Estimates for ideal, clean interfaces

Fm3̄m VN(100) grown on P6/mmm YCo₅(101̄0)
functional: ML-estimated r²SCAN+rVV10
ideal work of separation (W_sep): 2.5 J/m²

P6₃22 Ni₃N(112̄1) grown on C2/m As₂Te₃(001)
functional: ML-estimated r²SCAN+rVV10
remark: this method failed a lab check: work of separation
ideal work of separation (W_sep): 1.9 J/m²

Pm3̄m Ni₃Si(111) grown on Fm3̄m LaSe(100)
functional: ML-estimated r²SCAN+rVV10
ideal work of separation (W_sep): 2.2 J/m²

P6₃/mmc Mg(101̄0) grown on Pnma BaI₂(100)
functional: ML-estimated r²SCAN+rVV10
remark: this method failed a lab check: work of separation
ideal work of separation (W_sep): 0.3 J/m²